tetragonal BaRu₂As₂ (space group I4/mmm, No. 139) by ML-r²SCAN → max. atomic moment 0.175 μ_B
tetragonal Tl₂MnCl₄ (space group I4/mmm, No. 139) by ML-r2SCAN+U+rVV10 → effective mass of electrons in the (001) plane 0.48 mₑ